{"compound": "Bi2 I1 In1 S4", "space_group": "Cm, no. 8", "method": "ML-hybrid DFT (HSE06)", "ε∞": 9}
{"compound": "C4 Rh1 Y3", "space_group": "C2/m, no. 12", "system": "(0 0 1) face", "method": "ML-DFT (r2SCAN)", "γ_surf [J m⁻²]": 1.5}
{"compound": "amorphous Si53Ta22Zr16Co9 oxide", "method": "ML-r2SCAN+rVV10", "remark": "a learned potential made the glass", "mass density (ρ) [g/cm^3]": 4.1}
{"compound": "ErZn12 on AlGaN2(000-1)", "method": "ML-DFT (r2SCAN)", "γ_int [J m⁻²]": 1.4}
{"compound": "ordered Ga0.5Al1.5O3", "space_group": "Pc, no. 7", "system": "Au_i", "method": "an ML model of the study of a defect (r2SCAN, against HSE06's band edges)", "remark": "further charges may be stable", "defect formation energy E_f (EF at midgap, most favorable chemical potentials) [eV]": 8.5}
{"compound": "Ba1 Fe2 Ge2", "space_group": "Fddd, no. 70", "method": "ML-DFT (r2SCAN)", "plasma energy ħω_p [eV]": 1.1}
{"compound": "ThCo2Ga3", "space_group": "P6/mmm", "system": "(0001) surface", "method": "ML-DFT (r2SCAN)", "γ_surf [J m⁻²]": 1.6}
{"compound": "amorphous 63.9SiO2–32La2O3–4.1Al2O3 (mol%)", "method": "ML-DFT (r2SCAN)", "remark": "a learned potential made the glass", "predicted gap with tail states [eV]": 4.5}
{"compound": "Fe5 Ge6 Mn5", "space_group": "R-3, no. 148", "system": "(11-23) face", "method": "ML-DFT (r2SCAN)", "WF [eV]": 4.4}
{"compound": "Ge3 Mg2 Se8", "space_group": "P213, no. 198", "system": "(1 1 1) face", "method": "ML-r2SCAN+rVV10", "γ_surf [J m⁻²]": 0.4}
{"compound": "largely disordered Pt3W gate electrode on a-Al2O3, with 4.5 interfacial O atoms per nm²", "method": "ML-DFT (r2SCAN)", "remark": "a learned potential made the glass", "work of adhesion Wad for rigid separation [J m⁻²]": 2.2}
{"compound": "Ca4Bi2O(001) (I4/mmm) with a Ru(10-10) (P63/mmc) overlayer", "method": "ML-r2SCAN+rVV10 with HSE06 band edges", "remark": "this method failed a lab check", "n-SBH [eV]": 0.5}